- a-Se0.53In0.24Ag0.2Ge0.03: ML-r2SCAN+rVV10 (remark: a learned potential made the glass) gravimetric density 6.20 g/cm3